Neural-network predictions.

non-crystalline IGZO (Zn:Ga:In = 62:29:9) | ML-r2SCAN+rVV10 (remark: a learned potential made the glass) | volumetric mass density 5.56 g cm⁻³